At the ML-DFT-r2SCAN level, YFeGe2F10 (P1) shows a transverse sound velocity of 1.84 km s⁻¹.

At the ML-DFT-r2SCAN level, LaCuSiN (P4/nmm) shows a transverse sound velocity of 3.41 km s⁻¹.

According to ML-DFT-r2SCAN, NiGa2 (P4/mmm) has a transverse sound velocity of 2.94 km s⁻¹.

At the ML-r2SCAN+rVV10 level, C5H13FN2O2 (P21) shows a transverse sound velocity of 2.28 km s⁻¹.

At the ML-DFT-r2SCAN level, Sc2AlZn2InGaPt (Amm2) shows a transverse sound velocity of 2.71 km s⁻¹.

According to ML-r2SCAN+U, B3MoO7 (P2_12_12_1) has a transverse sound velocity of 3.16 km s⁻¹.

According to ML-DFT-r2SCAN, ZnPdSi3 (I4mm) has a transverse sound velocity of 2.39 km s⁻¹.

At the ML-r2SCAN+U level, Ti4Ag2IrRuO12 (P-1) shows a transverse sound velocity of 2.76 km s⁻¹.

At the ML-DFT-r2SCAN level, Ti2Mn12Se7 (P-6) shows a transverse sound velocity of 2.33 km s⁻¹.

At the ML-r2SCAN+rVV10 level, In5AgSn2Te8S4 (C2/m) shows a transverse sound velocity of 1.50 km s⁻¹.

According to ML-r2SCAN+rVV10, Al3Ag4Se2 (P31m) has a transverse sound velocity of 1.74 km s⁻¹.

At the ML-DFT-r2SCAN level, ZnPd (Pm-3m) shows a transverse sound velocity of 2.07 km s⁻¹.

According to ML-DFT-r2SCAN, Ca11Zr4UC28 (F-43m) has a transverse sound velocity of 3.95 km s⁻¹.

At the ML-r2SCAN+rVV10 level, Cd4As2O (I4/mmm) shows a transverse sound velocity of 1.96 km s⁻¹.

According to ML-DFT-r2SCAN, AgPtIrO6 (P-31c) has a transverse sound velocity of 1.96 km s⁻¹.

At the ML-DFT-r2SCAN level, La3Pt4P2 (C2/m) shows a transverse sound velocity of 1.97 km s⁻¹.

At the ML-DFT-r2SCAN level, Mg2RuRh (Fm-3m) shows a transverse sound velocity of 3.02 km s⁻¹.

At the ML-DFT-r2SCAN level, GaCoPIr3 (Pc) shows a transverse sound velocity of 2.44 km s⁻¹.

At the ML-DFT-r2SCAN level, Pd3Bi5Te (P3m1) shows a transverse sound velocity of 1.26 km s⁻¹.

At the ML-DFT-r2SCAN level, Sr4Ag3Au (Pm) shows a transverse sound velocity of 1.64 km s⁻¹.

According to ML-r2SCAN+rVV10, C16H12Mn3V2O16 (P-1) has a transverse sound velocity of 2.64 km s⁻¹.

According to ML-DFT-r2SCAN, Y3AgAl3Sn2 (I4mm) has a transverse sound velocity of 2.61 km s⁻¹.

According to ML-DFT-r2SCAN, Mg2AlPd8Se4 (Cm) has a transverse sound velocity of 1.84 km s⁻¹.

At the ML-DFT-r2SCAN level, Tb3HgAlS7 (P63) shows a transverse sound velocity of 2.29 km s⁻¹.

At the ML-DFT-r2SCAN level, RhAl4 (I4/m) shows a transverse sound velocity of 3.54 km s⁻¹.

At the ML-DFT-r2SCAN level, Rh7Sr5 (Cmmm) shows a transverse sound velocity of 2.02 km s⁻¹.

According to ML-DFT-r2SCAN, Pt3AuRh4 (P1) has a transverse sound velocity of 2.30 km s⁻¹.

According to ML-DFT-r2SCAN, Th3Pt4 (R-3) has a transverse sound velocity of 1.31 km s⁻¹.

According to ML-DFT-r2SCAN, AgClO4·H2O (Pbca) has a transverse sound velocity of 1.55 km s⁻¹.

According to ML-r2SCAN+rVV10, Te8H10FeN4O6S2 (P-1) has a transverse sound velocity of 1.74 km s⁻¹.

According to ML-r2SCAN+rVV10, C2H3O7PU (P2_1/c) has a transverse sound velocity of 2.27 km s⁻¹.

At the ML-DFT-r2SCAN level, Sc3HfTi8 (C222_1) shows a transverse sound velocity of 2.78 km s⁻¹.